Estimated by a model fitted to DFT

crystal; case; theory; result
ZnS; interstitial Sb carrying total charge 0, zinc-blende; estimated r2SCAN; diffusion barrier 0.63 eV
α-quartz SiO2; N interstitial in the first coordination shell of P occupying one O site; ML-predicted HSE06; binding energy (positive if they attract) (between neutral defects) 3.08 eV